{"compound": "FrK2Mg3H9", "space_group": "P21, No. 4", "method": "ML-r²SCAN shifted to the HSE06 gap", "coefficient of direct absorption for 589 nm light [per μm]": 0.0}
{"compound": "NH4Ag(H2PO4)2", "space_group": "P21/c, No. 14", "method": "ML-r²SCAN+rVV10 shifted to the HSE06 gap", "coefficient of direct absorption for 589 nm light [per μm]": 0.0}
{"compound": "Sr2GdH7", "space_group": "P21/c, No. 14", "method": "ML-r²SCAN+rVV10 shifted to the HSE06 gap", "coefficient of direct absorption for 589 nm light [per μm]": 0.0}
{"compound": "C16H18ClN3Se", "space_group": "P-1, No. 2", "method": "ML-r²SCAN+rVV10 shifted to the HSE06 gap", "coefficient of direct absorption for 589 nm light [per μm]": 0.0}
{"compound": "InSnP7S4", "space_group": "R-3m", "method": "ML-r²SCAN shifted to the HSE06 gap + spin-orbit coupling", "coefficient of direct absorption for 589 nm light [per μm]": 5.9}
{"compound": "HgCdTe2", "space_group": "P-4m2, No. 115", "method": "ML-r²SCAN+rVV10 shifted to the HSE06 gap", "coefficient of direct absorption for 589 nm light [per μm]": 10.9}
{"compound": "BaCo2(PO4)2", "space_group": "P-1, No. 2", "method": "ML-r²SCAN+U shifted to the HSE06 gap", "coefficient of direct absorption for 589 nm light [per μm]": 0.0}
{"compound": "Tb2Y4Cd2Te8Se3", "space_group": "P-1, No. 2", "method": "ML-r²SCAN shifted to the HSE06 gap", "coefficient of direct absorption for 589 nm light [per μm]": 0.4}
{"compound": "Ca2MgZnIr2Se12", "space_group": "P312, No. 149", "method": "ML-r²SCAN shifted to the HSE06 gap", "coefficient of direct absorption for 589 nm light [per μm]": 10.4}
{"compound": "Na2BaO2", "space_group": "P21/c, No. 14", "method": "ML-r²SCAN shifted to the HSE06 gap", "coefficient of direct absorption for 589 nm light [per μm]": 0.0}
{"compound": "NaY3O2(AsO4)2", "space_group": "R-3m, No. 166", "method": "ML-r²SCAN shifted to the HSE06 gap", "coefficient of direct absorption for 589 nm light [per μm]": 0.0}
{"compound": "BaCa2Ti3Sn3O15", "space_group": "P41, No. 76", "method": "ML-r²SCAN shifted to the HSE06 gap", "coefficient of direct absorption for 589 nm light [per μm]": 0.0}
{"compound": "K3NaHf2Te6", "space_group": "C2/m, No. 12", "method": "ML-r²SCAN shifted to the HSE06 gap", "coefficient of direct absorption for 589 nm light [per μm]": 2.2}
{"compound": "Sr3BeO4", "space_group": "Pbcm, No. 57", "method": "ML-r²SCAN shifted to the HSE06 gap", "coefficient of direct absorption for 589 nm light [per μm]": 0.0}
{"compound": "Ca2AsPO7", "space_group": "Cm", "method": "ML-r²SCAN shifted to the HSE06 gap", "coefficient of direct absorption for 589 nm light [per μm]": 0.0}
{"compound": "Cs2ZrI2Cl4", "space_group": "P-3m1, No. 164", "method": "ML-r²SCAN+rVV10 shifted to the HSE06 gap", "coefficient of direct absorption for 589 nm light [per μm]": 0.0}